Surrogate-model predictions

CoPt (100)/perovskite CaSnO3 (010) junction
functional: estimated r2SCAN+rVV10
remark: this method failed a lab check: work of separation
ideal work of separation (W_sep): 2.06 J/m²

I4/mmm Hf3Te2(001) on Pm-3m BaSnO3(100)
functional: estimated r2SCAN+rVV10
remark: this method failed a lab check: work of separation
ideal work of separation (W_sep): 0.52 J/m²

Cu3Au (100)/Cu (111) junction
functional: estimated r2SCAN+rVV10
ideal work of separation (W_sep): 3.57 J/m²

Pm-3m ZrRu(111) on Pm-3n W(111)
functional: estimated r2SCAN+rVV10
ideal work of separation (W_sep): 5.37 J/m²